# Surrogate-model predictions for real and hypothetical materials

We ran ML-HSE06 + spin-orbit coupling on Ge/GaSb on Ge(110) (remark: this method failed a lab check) and found that its valence band lineup (Ge measured from GaSb) is -0.5 eV.
When InGaAs (In content 56.25%)/In₀.₂₅Al₀.₇₅As₀.₈₁₂₅P₀.₁₈₇₅, (001) orientation, at the in-plane lattice constant of GaAs is calculated with ML-HSE06 + spin-orbit coupling (remark: this method failed a lab check), the valence band lineup (In₀.₅₆₂₅Ga₀.₄₃₇₅As measured from In₀.₂₅Al₀.₇₅As₀.₈₁₂₅P₀.₁₈₇₅) is 0.6 eV.